Approximate values: calculated results with some random noise added.

As for the interface of Ga0.4375Al0.5625As with Ga0.375In0.625P, strained to GaAs (001), the Ec(In0.625Ga0.375P) - Ec(Al0.5625Ga0.4375As) with approximate HSE06 with spin–orbit coupling comes out at -0.37 eV.
The approximate HSE06 with spin–orbit coupling data give the Ec(In0.3125Ga0.6875P) - Ec(In0.1875Ga0.8125As) for the interface of Ga0.8125In0.1875As with Ga0.6875In0.3125P, strained to GaAs (110) as 0.20 eV.
The Ec(GaAs) - Ec(GaP0.6875Sb0.3125) obtained with approximate HSE06 with spin–orbit coupling for the interface of GaSb0.3125P0.6875 with GaAs, strained to GaAs (001) is -0.4 eV.
Approximate HSE06 with spin–orbit coupling | the interface of GaN with Ga0.875Al0.125N, strained to ZnO (0001) | Ec(Al0.125Ga0.875N) - Ec(GaN) | about 0.18 eV
Going by approximate HSE06 with spin–orbit coupling, the Ec(ZnSe) - Ec(Zn0.6875Mg0.3125S0.625Te0.375) for the interface of Zn0.6875Mg0.3125S0.625Te0.375 with ZnSe, strained to GaAs (001) should be about -0.21 eV.
The approximate HSE06 with spin–orbit coupling data give the Ec(InP) - Ec(In0.8125Ga0.1875P) for the interface of Ga0.1875In0.8125P with InP, strained to AlAs0.5625Sb0.4375 (001) as -0.3 eV.
This section concerns LaGa0.25Y0.75O3/SrHfO3 on BaHf0.25Ti0.75O3(001) (remark: this method failed a lab check: barrier for electrons), whose Ec(SrHfO3) - Ec(LaGa0.25Y0.75O3) in approximate dielectric-dependent hybrid with spin–orbit coupling is about -0.7 eV.
If approximate dielectric-dependent hybrid with spin–orbit coupling is used for the interface of Sr0.5Ba0.5ZrO3 with Pb0.5Ba0.5TiO3, strained to Ba0.5Ca0.5HfO3 (001) (remark: this method failed a lab check: barrier for electrons), the resulting Ec(Ba0.5Pb0.5TiO3) - Ec(Ba0.5Sr0.5ZrO3) is about -1.96 eV.
Note that the approximate HSE06 with spin–orbit coupling Ec(CdSe0.125Te0.875) - Ec(CdTe) for CdTe/CdSe0.125Te0.875 on CdTe(001) is 0.06 eV.
